Estimates, from a fitted model

# ML-estimated formation enthalpy [eV per atom]; ML-estimated bulk modulus B [GPa]; ML-estimated Debye θ [K]; ML-estimated thermal conductivity [W/(cm K)]; ML-estimated modulus of rigidity [GPa]
NiAgBrCl2: -0.79, 30, 170, 0.008, 11.2
BiS0.9Se0.1I: -0.40, 24, 140, 0.0065, 12.3
F6K2Fe: -2.7, 24, 250, 0.017, 11.4
Na3SrMn2P3: -0.73, 40, 310, 0.029, 25.5
Sn4Sb2Te7: -0.26, 33, 170, 0.0064, 17.7
TlCdI3: -0.69, 17, 110, 0.0032, 8.5
Mn2Co: -0.12, 130, 440, 0.17, 83
Fe1.87Pr0.13P: -0.53, 170, 490, 0.029, 86